Estimated by a model fitted to DFT

1. cubic yttrium oxide (Ia-3, No. 206), Sn-Zr pair (Sn_Y–Zr_Y): ML-HSE06 hybrid DFT (remark: shallow levels aren't counted) (-1/-2) thermodynamic transition level above the valence band edge 5.22 eV
2. 4H-silicon carbide, Cl-Cr pair (Cl_C–Cr_C): estimated HSE06 hybrid DFT (remark: shallow levels aren't counted) (+5/+4) thermodynamic transition level above the valence band edge 0.07 eV
3. monoclinic gallium oxide, As-F pair (As_O–F_O): ML-HSE06 hybrid DFT (remark: shallow levels aren't counted) (+4/+2) thermodynamic transition level above the valence band edge 1.37 eV
4. zinc blende boron nitride, Ag-W pair (Ag_B–W_B): estimated HSE06 hybrid DFT (remark: shallow levels aren't counted) (+1/0) thermodynamic transition level above the valence band edge 2.45 eV
5. 2H-molybdenum disulfide, Cl-N pair (Cl_S–Nᵢ): estimated HSE06 hybrid DFT (remark: shallow levels aren't counted) (+2/+1) thermodynamic transition level above the valence band edge 0.1 eV
6. monoclinic hafnium oxide, As-Se pair (As_Hf–Se_O): ML-predicted HSE06 hybrid DFT (remark: shallow levels aren't counted) (-1/-3) thermodynamic transition level above the valence band edge 4.79 eV
7. wurtzite beryllium oxide (P6₃mc, No. 186), Cl-Fe pair (Cl_O–Feᵢ): surrogate HSE06 hybrid DFT (remark: shallow levels aren't counted) (+2/+1) thermodynamic transition level above the valence band edge 4.54 eV
8. ZrSiO4 (I41/amd), Ti on Zr's site next to Y on Zr's site: ML-HSE06 hybrid DFT (remark: shallow levels aren't counted) (-2/-3) thermodynamic transition level above the valence band edge 6.37 eV
9. 2H-tungsten diselenide, Fe-In pair (Fe_W–In_W): estimated HSE06 hybrid DFT (remark: shallow levels aren't counted) (-1/-2) thermodynamic transition level above the valence band edge 0.63 eV
10. ordered Hf₀.₅Zr₀.₅O₂ (Pc, No. 7), Al-B pair (Al_Zr–B_Zr), an ordered alloy: ML-estimated HSE06 hybrid DFT (remark: shallow levels aren't counted) (0/-2) thermodynamic transition level above the valence band edge 1.52 eV
11. alpha-alumina (R-3c, No. 167), Mo-Ti pair (Mo_Al–Ti_Al): ML-HSE06 hybrid DFT (remark: shallow levels aren't counted) (+4/+3) thermodynamic transition level above the valence band edge 1.16 eV
12. cuprous oxide (Pn-3m, No. 224), Lu-Te pair (Lu_Cu–Te_O): ML-HSE06 hybrid DFT (remark: shallow levels aren't counted) (+1/0) thermodynamic transition level above the valence band edge 1.58 eV